Properties predicted by machine learning for materials that may not exist:

| compound | space group | system | method | remark | result |
|---|---|---|---|---|---|
| Y7Mg7Be6CoCu14 | I4mm | neutral Cu vacancy, Cu-rich | ML-r²SCAN | - | defect formation energy 0.55 eV |
| Nb7Ga9Mo5Pd3 | P2_1/m | - | ML-r²SCAN | - | energy of formation -0.35 eV per atom |
| film of crystalline MoTiN2 on a-ZrO2, interfacial oxygen 4.5 nm⁻² | - | - | ML-r²SCAN | a learned potential made the glass | unrelaxed work of separation 4.44 J/m² |
| MgLa on H-terminated diamond(111) | - | - | ML-r²SCAN | - | interface energy -0.18 J/m² |
| ZnTi4N2S | P-6m2 | neutral missing N atom, N-rich conditions | ML-r²SCAN | - | defect formation energy 4.17 eV |
| α-Ge3N4(10-10)/orthorhombic Na3AgO2(110) heterojunction, coincidence cell 2 | - | - | ML-r²SCAN+rVV10 with HSE06 band edges | - | valence offset (film less substrate) -0.73 eV |
| ordered Na0.5Li1.5Te | Fd-3m | - | ML-r²SCAN | without LO-TO splitting | top optical phonon 340 cm⁻¹ |
| rhombohedral MnTiO3(0001)/trigonal Pd3P2S8(0001) heterojunction | - | - | ML-r²SCAN+rVV10 with HSE06 band edges | - | valence offset (film less substrate) 1.33 eV |
| Sc2MoC2 | P42/mnm | - | ML-r²SCAN | - | energy of formation -0.55 eV per atom |
| fcc Al(111)/tetragonal YSi2(103) interface | - | - | ML-r²SCAN+rVV10 | this method failed a lab check | work of separation 1.46 J/m² |
| VTc2Ge | Fm-3m | - | ML-r²SCAN | - | bulk modulus 267 GPa |
| TiN(110)/1L PdSe2 | - | - | ML-r²SCAN+rVV10 | - | unrelaxed work of separation 2.72 J/m² |
| Sr2GdNbO6 | P2_1/c | - | ML-r²SCAN | without LO-TO splitting | top optical phonon 773 cm⁻¹ |
| ZrN on Cd2SeTe(110) | - | - | ML-r²SCAN | - | interface energy 1.09 J/m² |
| Ca2In4O7 | P-1 | (-112) face | ML-r²SCAN | - | surface energy 0.72 J/m² |
| YCrO4F | P2_1/c | - | ML-HSE | - | estimated band gap 4.08 eV |